1. melt-quenched amorphous Hf0.62La0.31P0.07O1.88: ML-r2SCAN+rVV10 (remark: a learned potential made the glass) tensile modulus 110 GPa
2. amorphous Ge40Si20Te40: ML-r2SCAN+rVV10 (remark: a learned potential made the glass) tensile modulus 38.5 GPa